Surrogate-model predictions

monoclinic HfO2, La on Hf's site next to P on Hf's site by ML-HSE06 → fixed-charge binding energy (q = -4) -0.06 eV